wurtzite-derived Mg2PN3, vacant N site by ML-DD-RSH-CAM (remark: further charges may be stable) -> (0/−) CTL above the VBM 4.6 eV
C24H32CuSi4O6 (P-1) by ML-r2SCAN+rVV10 -> effective hole mass 17 m_0
Ca3La on amorphous Al2O3 by ML-DFT (r2SCAN) (remark: a learned potential made the glass; this method failed a lab check) -> WF_eff 3.3 eV
non-crystalline S-As-Ge (32 at.% As and 19 at.% Ge, balance S) by ML-DFT (r2SCAN) (remark: a learned potential made the glass) -> static dielectric constant ε0 9
monoclinic SrMn(PO4)2 (C2/m, monoclinic) by ML-r2SCAN+U (remark: without LO-TO splitting) -> highest Γ-point phonon frequency 1180 cm^-1
trigonal ordered In0.25Ga0.75P (P3m1, trigonal), neutral vacant P site, P-rich by ML-r2SCAN+rVV10 -> formation energy 2.8 eV
tetragonal YCo4Sn2 (P4/mbm, tetragonal) by ML-DFT (r2SCAN) -> estimated bandgap energy 0.0 eV
triclinic Bi8As16O35 (P1, triclinic) by ML-r2SCAN+rVV10 -> bulk modulus 31 GPa